Properties predicted by machine learning for real and hypothetical materials.

CaCo$_2$Ge$_2$ (space group I4/mmm), neutral $\mathrm{V_{Ge}}$, μ_Ge at the Ge-rich limit
functional: ML-DFT (r2SCAN)
E$_f$: 3.0 eV

Ra$_2$TiSi$_2$O$_8$ (space group P4bm), neutral $\mathrm{V_{Ra}}$, μ_Ra at the Ra-rich limit
functional: ML-DFT (r2SCAN)
E$_f$: 10.6 eV

Ce$_2$ZnHf$_5$N$_{10}$ (space group Cm), neutral $\mathrm{V_{N}}$, μ_N at the N-rich limit
functional: ML-DFT (r2SCAN)
E$_f$: 1.2 eV

β-silver gallium oxide, neutral $\mathrm{V_{O}}$, μ_O at the O-rich limit
functional: ML-DFT (r2SCAN)
E$_f$: 3.1 eV

Ca$_2$Mn$_6$W$_3$Au$_4$ (space group P6$_3$/mmc), neutral $\mathrm{V_{W}}$, μ_W at the W-rich limit
functional: ML-DFT (r2SCAN)
E$_f$: 1.6 eV

MnFe$_4$B$_2$P (space group I4/mcm), neutral $\mathrm{V_{P}}$, μ_P at the P-rich limit
functional: ML-DFT (r2SCAN)
E$_f$: 2.4 eV

Ag$_2$MgSnTe$_4$ (space group I$\bar{4}$2m), neutral $\mathrm{V_{Te}}$, μ_Te at the Te-rich limit
functional: ML-r2SCAN+rVV10
E$_f$: 1.7 eV

barium tetragermanate (space group P321), neutral $\mathrm{V_{Ge}}$, μ_Ge at the Ge-rich limit
functional: ML-DFT (r2SCAN)
E$_f$: 9.2 eV

GaCrGe (space group Pnma), neutral Ga vacancy, Ga-rich
functional: ML-DFT-PBEsol
E$_f$: 1.0 eV

N2IrZn4Ga3 (space group P-4m2), neutral Ir vacancy, Ir-rich
functional: ML-DFT (r2SCAN)
E$_f$: 0.8 eV

Gd$_7$TcI$_{12}$ (space group R$\bar{3}$), neutral $\mathrm{V_{Tc}}$, μ_Tc at the Tc-rich limit
functional: ML-r2SCAN+rVV10
E$_f$: 1.5 eV

Mg2Ni5GaB2 (space group P4/mbm), neutral Ga vacancy, Ga-rich
functional: ML-DFT (r2SCAN)
E$_f$: 2.0 eV

LaRh$_5$ (space group P6/mmm), neutral $\mathrm{V_{Rh}}$, μ_Rh at the Rh-rich limit
functional: ML-DFT (r2SCAN)
E$_f$: 0.9 eV

SrAg$_2$As$_2$ (space group P4/nmm), neutral $\mathrm{V_{As}}$, μ_As at the As-rich limit
functional: ML-DFT (r2SCAN)
E$_f$: 0.6 eV

BaNiIn (space group C2/m), neutral $\mathrm{V_{Ba}}$, μ_Ba at the Ba-rich limit
functional: ML-DFT (r2SCAN)
E$_f$: 2.3 eV

KAgHfTe$_2$S (space group Cmcm), neutral $\mathrm{V_{Ag}}$, μ_Ag at the Ag-rich limit
functional: ML-r2SCAN+rVV10
E$_f$: 0.3 eV